| formula | method | remark | result |
|---|---|---|---|
| Al0.75Ga0.25As0.5625Sb0.4375/Hg0.4375Zn0.5625S0.4375Se0.4375Te0.125 on GaAs(001) | ML-HSE06+SOC | this method failed a lab check | conduction-band edge of Hg0.4375Zn0.5625S0.4375Se0.4375Te0.125 above that of Al0.75Ga0.25As0.5625Sb0.4375 -0.89 eV |
| Al0.375Ga0.625Sb/GaSb, (001) orientation, at the in-plane lattice constant of InP | ML-HSE06+SOC | this method failed a lab check | conduction-band edge of GaSb above that of Al0.375Ga0.625Sb -0.03 eV |
| Si0.125Ge0.875/GaAs on GaAs(001) | ML-HSE06+SOC | this method failed a lab check | conduction-band edge of GaAs above that of Si0.125Ge0.875 -0.02 eV |
| InAs/In0.6875Al0.3125As, (001) orientation, at the in-plane lattice constant of InP | ML-HSE06+SOC | this method failed a lab check | conduction-band edge of In0.6875Al0.3125As above that of InAs 0.44 eV |
| AlAs0.6875P0.3125/GaAs0.8125Sb0.1875, (001) orientation, at the in-plane lattice constant of GaAs | ML-HSE06+SOC | this method failed a lab check | conduction-band edge of GaAs0.8125Sb0.1875 above that of AlAs0.6875P0.3125 0.07 eV |
| In0.75Ga0.25P/MgSe on GaAs(001) | ML-HSE06+SOC | this method failed a lab check | conduction-band edge of MgSe above that of In0.75Ga0.25P 0.51 eV |
| Cd0.875Mg0.125Se/In0.75Al0.25P, (001) orientation, at the in-plane lattice constant of In0.875Al0.125As | ML-HSE06+SOC | this method failed a lab check | conduction-band edge of In0.75Al0.25P above that of Cd0.875Mg0.125Se 0.44 eV |
| In0.375Al0.625As0.625P0.375/GaAs0.5625P0.4375, (001) orientation, at the in-plane lattice constant of GaAs0.9375Sb0.0625 | ML-HSE06+SOC | this method failed a lab check | conduction-band edge of GaAs0.5625P0.4375 above that of In0.375Al0.625As0.625P0.375 -0.02 eV |
| In0.3125Ga0.6875As0.4375P0.5625/AlAs0.9375P0.0625, (001) orientation, at the in-plane lattice constant of In0.0625Ga0.9375P | ML-HSE06+SOC | this method failed a lab check | conduction-band edge of AlAs0.9375P0.0625 above that of In0.3125Ga0.6875As0.4375P0.5625 -0.33 eV |
| In0.125Ga0.875As0.125Sb0.875/Zn0.5625Cd0.4375Te, (001) orientation, at the in-plane lattice constant of GaSb | ML-HSE06+SOC | this method failed a lab check | conduction-band edge of Zn0.5625Cd0.4375Te above that of In0.125Ga0.875As0.125Sb0.875 0.58 eV |
| InP/In0.875Ga0.125As0.6875P0.3125, (001) orientation, at the in-plane lattice constant of ZnSe0.9375Te0.0625 | ML-HSE06+SOC | this method failed a lab check | conduction-band edge of In0.875Ga0.125As0.6875P0.3125 above that of InP -0.29 eV |
| MgS0.4375Te0.5625/Al0.875Ga0.125P0.0625Sb0.9375 on GaSb(001) | ML-HSE06+SOC | this method failed a lab check | conduction-band edge of Al0.875Ga0.125P0.0625Sb0.9375 above that of MgS0.4375Te0.5625 0.01 eV |
| In0.375Ga0.625As/In0.125Al0.3125Ga0.5625As, (001) orientation, at the in-plane lattice constant of GaAs | ML-HSE06+SOC | this method failed a lab check | conduction-band edge of In0.125Al0.3125Ga0.5625As above that of In0.375Ga0.625As 0.50 eV |
| In0.5625Ga0.4375As/CdS0.75Se0.25, (110) orientation, at the in-plane lattice constant of GaP | ML-HSE06+SOC | this method failed a lab check | conduction-band edge of CdS0.75Se0.25 above that of In0.5625Ga0.4375As -0.20 eV |
| In0.4375Ga0.5625As/GaAs, (110) orientation, at the in-plane lattice constant of In0.277Al0.723As | ML-HSE06+SOC | this method failed a lab check | conduction-band edge of GaAs above that of In0.4375Ga0.5625As 0.10 eV |
| AlAs0.0625Sb0.9375/In0.5625Ga0.4375As0.0625P0.9375, (001) orientation, at the in-plane lattice constant of InAs | ML-HSE06+SOC | this method failed a lab check | conduction-band edge of In0.5625Ga0.4375As0.0625P0.9375 above that of AlAs0.0625Sb0.9375 -0.90 eV |
| GaAs/Al0.1875Ga0.8125As, (001) orientation, at the in-plane lattice constant of In0.0625Al0.9375P | ML-HSE06+SOC | this method failed a lab check | conduction-band edge of Al0.1875Ga0.8125As above that of GaAs 0.06 eV |
| InP/Al0.0625Ga0.9375As0.75Sb0.25, (110) orientation, at the in-plane lattice constant of Ge | ML-HSE06+SOC | this method failed a lab check | conduction-band edge of Al0.0625Ga0.9375As0.75Sb0.25 above that of InP 0.22 eV |
| Ge/In0.125Al0.875P, (110) orientation, at the in-plane lattice constant of GaP | ML-HSE06+SOC | this method failed a lab check | conduction-band edge of In0.125Al0.875P above that of Ge -0.10 eV |
| In0.125Ga0.875As0.125Sb0.875/In0.0625Al0.75Ga0.1875Sb, (001) orientation, at the in-plane lattice constant of GaSb | ML-HSE06+SOC | this method failed a lab check | conduction-band edge of In0.0625Al0.75Ga0.1875Sb above that of In0.125Ga0.875As0.125Sb0.875 0.67 eV |
| In0.5Al0.5As/Al0.125Ga0.875Sb, (001) orientation, at the in-plane lattice constant of GaSb | ML-HSE06+SOC | this method failed a lab check | conduction-band edge of Al0.125Ga0.875Sb above that of In0.5Al0.5As 0.40 eV |
| AlAs0.75Sb0.25/Zn0.5Cd0.5S0.125Se0.4375Te0.4375, (001) orientation, at the in-plane lattice constant of GaSb | ML-HSE06+SOC | this method failed a lab check | conduction-band edge of Zn0.5Cd0.5S0.125Se0.4375Te0.4375 above that of AlAs0.75Sb0.25 -0.26 eV |
| Hg0.1875Mg0.8125S/Si0.53125Ge0.46875 on Si(001) | ML-HSE06+SOC | this method failed a lab check | conduction-band edge of Si0.53125Ge0.46875 above that of Hg0.1875Mg0.8125S 0.09 eV |
| Al0.25Ga0.75Sb/ZnS0.0625Te0.9375, (110) orientation, at the in-plane lattice constant of GaSb | ML-HSE06+SOC | this method failed a lab check | conduction-band edge of ZnS0.0625Te0.9375 above that of Al0.25Ga0.75Sb 0.22 eV |
| In0.75Al0.25As/In0.25Ga0.75As on GaAs(001) | ML-HSE06+SOC | this method failed a lab check | conduction-band edge of In0.25Ga0.75As above that of In0.75Al0.25As -0.01 eV |
| Mg0.125Cd0.1875Zn0.6875O/In0.1875Al0.8125N, (0001) orientation, at the in-plane lattice constant of GaN | ML-HSE06+SOC | this method failed a lab check | conduction-band edge of In0.1875Al0.8125N above that of Mg0.125Cd0.1875Zn0.6875O 0.97 eV |
| In0.9375Ga0.0625As/In0.125Al0.875Sb, (001) orientation, at the in-plane lattice constant of GaAs0.125Sb0.875 | ML-HSE06+SOC | this method failed a lab check | conduction-band edge of In0.125Al0.875Sb above that of In0.9375Ga0.0625As 1.30 eV |
| Hg0.6875Cd0.3125Te/MgS0.3125Te0.6875, (001) orientation, at the in-plane lattice constant of InAs | ML-HSE06+SOC | this method failed a lab check | conduction-band edge of MgS0.3125Te0.6875 above that of Hg0.6875Cd0.3125Te 1.47 eV |
| In0.5Ga0.5As/AlAs on Al0.625Ga0.375P(001) | ML-HSE06+SOC | this method failed a lab check | conduction-band edge of AlAs above that of In0.5Ga0.5As 0.09 eV |
| In0.5Ga0.5P/ZnS0.4375Te0.5625, (001) orientation, at the in-plane lattice constant of Ge0.9Sn0.1 | ML-HSE06+SOC | this method failed a lab check | conduction-band edge of ZnS0.4375Te0.5625 above that of In0.5Ga0.5P 0.37 eV |
| GaAs0.625P0.375/Al0.375Ga0.625As on Al0.9375Ga0.0625P(110) | ML-HSE06+SOC | this method failed a lab check | conduction-band edge of Al0.375Ga0.625As above that of GaAs0.625P0.375 -0.20 eV |
| In0.1875Al0.1875Ga0.625Sb/Al0.1875Ga0.8125Sb on InP(110) | ML-HSE06+SOC | this method failed a lab check | conduction-band edge of Al0.1875Ga0.8125Sb above that of In0.1875Al0.1875Ga0.625Sb 0.09 eV |